## Ba2AlO3F (P4/nmm), (101) surface
ML-r²SCAN results
surface energy γ: 0.73 J m⁻²

## orthorhombic CuGa2AsTe2 (Cmc21, no. 36)
ML-r2SCAN+rVV10 results
CBM effective mass: 0.096 m_0

## cubic Ge (Im-3m, no. 229), dilute limit of Pd doping
ML-r²SCAN results
enthalpy of solution from the pure element: -0.34 eV

## Pb0.5Ba0.5ZrO3–BiYO3 heterointerface, (001) orientation, at the in-plane lattice constant of LaInO3
an ML model of a dielectric-dependent hybrid + spin-orbit coupling results
remark: this method failed a lab check
band offset VBM(Ba0.5Pb0.5ZrO3) − VBM(BiYO3): -0.48 eV